{"formula": "Ga1 Hf1 Ti1 Zr1", "sg": "P4mm", "xc": "ML-DFT-r2SCAN", "Drude plasma frequency [eV]": 3.24}
{"formula": "In1 K1 O8 W2", "sg": "P2/c", "xc": "ML-DFT-r2SCAN", "me* [m₀]": 5.2}